Throughout this document, values are a machine-learned model's estimates of what the named functional would produce, not calculations or measurements. Some random noise has been added.

[estimated r2SCAN] The dopant segregation energy for one F atom in an interstitial position where Os meets Si(001) (remark: an idealized interface) is -1.52 eV.
Within estimated r2SCAN, the segregation energy per dopant atom for the Mg_Si substitutional defect where Ti meets Si(001) (remark: an idealized interface) comes to about -3.1 eV.
For substitutional Se placed at the HfRu-on-Si(110) interface (remark: an idealized interface), the interface segregation energy expected from estimated r2SCAN is -1.9 eV.
Question: For the RuAl(110)/YB2(10-11) (aluminium diboride structure) boundary decorated with O at 4.2 atoms per nm² (remark: not checked against measurements), what is the work of adhesion (energy per area to part the interface into relaxed surfaces, leaving the impurity where the energy is lower) in estimated r2SCAN? Answer: 1.90 J/m2.
The estimated HSE06 data give the binding energy (energy released when two neutral defects form a neutral pair) for an extra F atom between lattice sites next to an extra H atom between lattice sites in SiGe as 1.30 eV.
